Estimates, from a fitted model

Table. ML-estimated coefficient of thermal conductivity [W/mK].
Cd0.7Sr0.3F2 1.9
B4RhW (Pbam, No. 55) 29
YAsPd 2.4
Cs3Bi2I6F3 0.26
Cd0.97Mg0.03S 8
LaAgSe2 0.9
Au7F5 1.2
GaSbO3 5.3
SiW 28
MnCuS2 5.6
Y0.99Nd0.01VO4 9
Nb2PdS6 13
FeHoO 3.3
Fe2CaSe4 2.2
Sc6Fe0.6Co0.4Te2 1.8
NaBiSe0.8S0.2O 0.77
TlYbGeSe4 0.68
Cu2CdS2 1.0
Zr0.44Si0.56CoSb 7.0
AgGaHfSe4 0.77
BiBeLi 8
Cu0.75Ag0.2SbSe0.5Te1.5 0.71
Cu1.85Ni0.15CrSeO7 2.7
KTbW2S8 1.5
CdCuSe2 3.3
OsYAs (P-62m, No. 189) 7.3
BaCoSe2 1.2
In0.99Sb0.01 66
Si2Ir 44
Sc0.08In0.92N 25
Ti0.88W0.12C 30
IrS 32